formula, symmetry, system, method, remark, result
Li2FeTiO4, "Imma, orthorhombic", -, ML-PBEsol+U, -, high-frequency relative permittivity 5.56
EuAl2Se4, "Cccm, orthorhombic", substitutional N impurity at the Se site (NSe), ML-r²SCAN with HSE06 band edges, further charges may be stable, trap level Et − Ev (−1/0) 1.34 eV
Ag2F3Al3, Pmmm, -, "ML-r²SCAN, quasi-harmonic to first order", -, αV/3 at room temperature (r2SCAN) 17.8 ppm/K
BaMgSnWO6, "C2, monoclinic", -, ML-r2SCAN, -, K0 76 GPa